crystal & symmetry & method & n(0) \\
\hline
SrSc2Te4 & P21/c, no. 14 & ML-r2SCAN+rVV10 shifted to the HSE06 gap & 2.99 \\
B30H18Se4 & P-1, no. 2 & ML-r2SCAN+rVV10 shifted to the HSE06 gap & 2.08 \\
Tl2ZrMo3O12 & C2, no. 5 & ML-r2SCAN shifted to the HSE06 gap & 2.11 \\
LiLa(CO3)2 & R-3 & ML-r2SCAN shifted to the HSE06 gap & 1.70 \\
SrI2 & P-3m1 & ML-r2SCAN shifted to the HSE06 gap + SOC & 1.89 \\
BaSrZr4Zn2O12 & Amm2, no. 38 & ML-r2SCAN shifted to the HSE06 gap & 2.02 \\
Te18Li16O4 & P-1, no. 2 & ML-r2SCAN+rVV10 shifted to the HSE06 gap & 3.17 \\
ordered Bi2Te1.5Se1.5 & Cm, no. 8 & ML-r2SCAN shifted to the HSE06 gap + SOC & 5.05 \\
Ba3Ca9Cu2Cl12F16 & Cmm2 & ML-r2SCAN shifted to the HSE06 gap & 1.596 \\
BaHo2Te4 & I-42m & ML-r2SCAN+rVV10 shifted to the HSE06 gap & 2.81 \\
Ac2NiRuO8 & Pnna, no. 52 & ML-r2SCAN+U shifted to the HSE06 gap & 2.88 \\
NiH7Ir & Amm2 & ML-r2SCAN+U+rVV10 shifted to the HSE06 gap & 2.32 \\
SrAgTeF & P4/nmm, no. 129 & ML-r2SCAN shifted to the HSE06 gap & 2.44 \\
Cs2Sr4U2S13 & P42/nmc, no. 137 & ML-r2SCAN+rVV10 shifted to the HSE06 gap & 2.28 \\
Cs7Tl12Pd7Br32Cl & Pmmm, no. 47 & ML-r2SCAN+rVV10 shifted to the HSE06 gap & 2.10 \\
Ba3Ni2O5 & Immm, no. 71 & ML-r2SCAN+U shifted to the HSE06 gap & 2.19 \\
Ca6AuN3Br2 & P-1, no. 2 & ML-r2SCAN shifted to the HSE06 gap & 2.47 \\
RaBi2O4 & Fmmm, no. 69 & ML-r2SCAN+rVV10 shifted to the HSE06 gap & 2.16 \\
C8H16HgN6S2 & C2/c, no. 15 & ML-r2SCAN+rVV10 shifted to the HSE06 gap & 1.77 \\
C14H8AgN5 & C2/c, no. 15 & ML-r2SCAN+rVV10 shifted to the HSE06 gap & 1.92 \\
BiNiB3O7 & Aem2 & ML-r2SCAN+U shifted to the HSE06 gap & 1.97 \\
Cs5TaO4F2 & Pbcn, no. 60 & ML-r2SCAN+rVV10 shifted to the HSE06 gap & 1.66 \\
MgZn(SeO3)2 & P21/c, no. 14 & ML-r2SCAN shifted to the HSE06 gap & 1.86 \\
Mn5Mo2Se2O19 & P-1, no. 2 & ML-r2SCAN shifted to the HSE06 gap & 2.08 \\